ML-r²SCAN predicts that monoclinic indium vanadium oxide InV3O9 (Cc) has a maximum longitudinal piezoelectric coefficient e33* of 0.29 C m⁻².

ML-r²SCAN gives hexagonal barium aluminum oxide BaAl2O4 (P63) a maximum longitudinal piezoelectric coefficient e33* of 0.24 C m⁻².

ML-r²SCAN gives triclinic cerium zirconium oxide CeZr3O8 (P1) a maximum longitudinal piezoelectric coefficient e33* of 1.99 C m⁻².

ML-r²SCAN predicts that orthorhombic Al5As3Se3 (Pmm2) has a maximum longitudinal piezoelectric coefficient e33* of 0.17 C m⁻².

ML-r2SCAN and HSE06 predicts that orthorhombic lithium oxide LiO3 (Imm2) has a maximum longitudinal piezoelectric coefficient e33* of 0.30 C m⁻².

ML-r²SCAN gives PbBa2Nb2O9 (Cmc21) a maximum longitudinal piezoelectric coefficient e33* of 3.89 C m⁻².

ML-r²SCAN gives KBNbO4F (Cc) a maximum longitudinal piezoelectric coefficient e33* of 2.23 C m⁻².

ML-r²SCAN predicts that monoclinic Ca2TiOF6 (Cc) has a maximum longitudinal piezoelectric coefficient e33* of 0.76 C m⁻².

ML-r2SCAN+U and PBEsol+U predicts that monoclinic strontium titanium molybdenum oxide Sr3TiMo2O9 (C2) has a maximum longitudinal piezoelectric coefficient e33* of 0.86 C m⁻².

ML-r²SCAN gives Cu2InAlSe4 (I-42m) a maximum longitudinal piezoelectric coefficient e33* of 0.10 C m⁻².

ML-r²SCAN predicts that tetragonal magnesium titanium cadmium nitride MgTi3Cd2N6 (I-42d) has a maximum longitudinal piezoelectric coefficient e33* of 0.41 C m⁻².

ML-r2SCAN+rVV10 and r2SCAN gives BaCaSrSbAs (Cmc21) a maximum longitudinal piezoelectric coefficient e33* of 0.26 C m⁻².

ML-r2SCAN+rVV10 and r2SCAN predicts that orthorhombic FrGeCl3 (Pna21) has a maximum longitudinal piezoelectric coefficient e33* of 0.22 C m⁻².

ML-r2SCAN+rVV10 and r2SCAN predicts that tetragonal magnesium mercury beryllium telluride Mg2HgBe2Te5 (I-4m2) has a maximum longitudinal piezoelectric coefficient e33* of 0.12 C m⁻².

ML-r²SCAN predicts that orthorhombic calcium titanium nitride CaTiN2 (Pna21) has a maximum longitudinal piezoelectric coefficient e33* of 2.18 C m⁻².

ML-r²SCAN predicts that monoclinic BaZrGe2O7 (C2) has a maximum longitudinal piezoelectric coefficient e33* of 0.62 C m⁻².